A fitted model's guesses for known or invented materials (not first-principles results)

ML-r²SCAN run on cubic Sc₄B₃Pb₃ [Im-3m] finished: ω_p = 3.49 eV
ML-r²SCAN run on tetragonal Sr-Ag-Ga-Al compound Sr₂Ag₃Ga₄Al [P-4m2] finished: ω_p = 5.33 eV